Formula, Space group, System, Functional, Remark, Result
Tl(0001) on CaF2(111) (fluorite structure), -, -, ML-r2SCAN+rVV10 with HSE06 band edges, -, φ_Bn 3.21 eV
orthorhombic CrCo2Ir, No. 38, (100) surface plane, ML-r²SCAN, -, E_surf 2.43 J/m^2
Pt(001) on rutile-type TiO2(100), -, -, ML-r2SCAN+rVV10, this method failed a lab check, ideal work of separation 0.82 J/m^2
orthorhombic MgCdSeS, No. 29, -, ML-HSE06, -, optical permittivity ε_opt 4.70
amorphous Ge21Si13Te12S45Se9, -, -, an ML model of a learned potential, -, mass density 2.98 g/cm3
bilayer CdIn2Se4, -, -, ML-r2SCAN+rVV10, this method failed a lab check, W_sep 0.307 J/m^2
CsGaSe2, I4/mcm, -, ML-GW (G₀W₀@r2SCAN), -, predicted bandgap energy 3.78 eV
FrSF5, Pnma, -, ML-r²SCAN, without LO-TO splitting, highest phonon wavenumber at q = 0 (without LO–TO splitting) 777 cm^-1